- ScZr4C4 (C2/m), (010) surface: ML-DFT (r2SCAN) electron work function 3.27 eV
- a-SiO2/W3Co interface: ML-DFT (r2SCAN) (remark: a learned potential made the glass; this method failed a lab check) effective gate work function φ_m,eff 4.22 eV